Neural-network predictions for known or invented materials (not simulated directly):

According to ML-r2SCAN+rVV10, RbGe2H11C12SO7 (space group P1, #1) has a mean electron mass of 4.3 electron masses.